Learned estimates of DFT results for real and hypothetical materials

compound & symmetry & theory & largest clamped film e31f [C/m²] \\
\hline
Ti₆Sn₄O₅F₂₅ & P1 & ML-r²SCAN+U and HSE06 & 0.37 \\